Machine-learning estimates for real and hypothetical materials (not first-principles results):

YZr electrode on a-Al₂O₃, interfacial oxygen 4.5 nm⁻²
functional: ML-DFT (r2SCAN)
remark: a learned potential made the glass
rigid work of separation: 3.24 J/m^2